Approximate values: calculated results with some random noise added.

When Va_{O}-mediated F_{O} diffusion in tetragonal SrTiO3 (I4/mcm, +3 charge state) (remark: The guest and the vacancy have formal charges of one sign, so they may repel, and be kept together only by the definition) is treated with approximate HSE06 hybrid DFT, the highest saddle-point energy for solute jumps is 0.88 eV.
Modelling Va_{B}-mediated Be_{B} diffusion in zinc-blende BAs (F-43m, -4 charge state) (remark: The guest and the vacancy have formal charges of one sign, so they may repel, and be kept together only by the definition; In r2SCAN a form with the empty site further from the guest, or the host further rearranged, lies up to 0.3 eV below the lowest compact form; The r2SCAN search in 216 sites also met a path whose top is at only about 3.1 eV) with approximate r2SCAN meta-GGA, one finds that the highest saddle-point energy for solute jumps is about 1.6 eV.
The approximate r2SCAN meta-GGA result for the highest saddle-point energy for solute jumps of Va_{Ni}-mediated Ru_{Ni} diffusion in fcc Ni (Fm-3m) is 1.41 eV.
Here the highest saddle-point energy for solute jumps for Va_{O}-mediated Cl_{O} diffusion in tetragonal SrTiO3 (I4/mcm, +3 charge state) (remark: The guest and the vacancy have formal charges of one sign, so they may repel, and be kept together only by the definition) is given by approximate HSE06 hybrid DFT as 0.9 eV.
Based on approximate r2SCAN meta-GGA, the highest saddle-point energy for solute jumps for Ge migration by the vacancy mechanism in Rh (Fm-3m, fcc, on Rh's site, paired with a vacancy of Rh) is estimated at 0.22 eV.
The highest saddle-point energy for solute jumps obtained with approximate HSE06 hybrid DFT for N migration by the vacancy mechanism in ZrSiO4 (I41/amd, zircon-type, on O's site, paired with a vacancy of O, charge -1) (remark: At the highest saddle the closed shell isn't the lowest electronic state) is 4.3 eV.
In this work, the highest saddle-point energy for solute jumps for Va_{In}-mediated Ge_{In} diffusion in bixbyite In2O3 (Ia-3, -2 charge state) at the approximate HSE06 hybrid DFT level is 2.35 eV.
For the highest saddle-point energy for solute jumps for N migration by the vacancy mechanism in MoS2 (P63/mmc, bulk 2H, on S's site, paired with a vacancy of S, charge +1) (remark: In r2SCAN, at the highest saddle, a mostly empty level lies below the host's valence edge, so the defect may not quite hold this charge there), the approximate HSE06 hybrid DFT value is 3.10 eV.
Based on approximate HSE06 hybrid DFT, the highest saddle-point energy for solute jumps for Va_{O}-mediated C_{O} diffusion in hexagonal La2O3 (P-3m1, neutral) is estimated at 1.0 eV.
Question: For Va_{Si}-mediated S_{Si} diffusion in diamond-cubic Si (Fd-3m, neutral) (remark: By r2SCAN's final energies the form with 2 unpaired electrons is 0.03 eV lower, but its own barrier failed a test; By HSE06's final energies the form with 2 unpaired electrons is 0.12 eV lower, but its own barrier failed a test), what is the highest saddle-point energy for solute jumps in approximate r2SCAN meta-GGA? Answer: about 1.25 eV.
Result for W migration by the vacancy mechanism in TiO2 (P42/mnm, rutile, on Ti's site, paired with a vacancy of Ti, charge -2), approximate r2SCAN meta-GGA level, highest saddle-point energy for solute jumps: about 1.8 eV.
